Machine-learning estimates, not calculations

ZB InP, nearest-neighbor Re_In–Mo_In pair by surrogate DFT-HSE06 => binding energy (positive if they attract) (Mo_In(+1) + Re_In(+2) → Mo_In–Re_In(+3)) -0.38 eV
wurtzite AlN (P6_3mc), nearest-neighbor Fe_i–Ge_Al pair by estimated DFT-HSE06 => binding energy (positive if they attract) (Ge_Al(+1) + Fe_i(0) → Ge_Al–Fe_i(+1)) 0.16 eV
quartz (O2Si) (P3_221), nearest-neighbor Nb_Si–Nb_Si pair by ML-estimated DFT-HSE06 => binding energy (positive if they attract) (Fermi level at the conduction band's bottom) 0.44 eV
baddeleyite (O2Zr), nearest-neighbor In_Zr–B_Zr pair by estimated DFT-HSE06 => binding energy (positive if they attract) (between neutral defects) 1.22 eV
β-N4Si3, nearest-neighbor Zn_Si–Na_Si pair by ML-estimated DFT-HSE06 => binding energy (positive if they attract) (Na_Si(-1) + Zn_Si(-1) → Na_Si–Zn_Si(-2)) 0.43 eV
α-GaN, nearest-neighbor Zr_Ga–Ca_Ga pair by surrogate DFT-HSE06 => binding energy (positive if they attract) (Ca_Ga(-1) + Zr_Ga(+1) → Ca_Ga–Zr_Ga(0)) 0.56 eV
diamond cubic Si, nearest-neighbor Hf_Si–Be_Si pair by ML-predicted DFT-HSE06 => binding energy (positive if they attract) (Be_Si(-2) + Hf_Si(0) + h⁺ → Be_Si–Hf_Si(-1)) 0.74 eV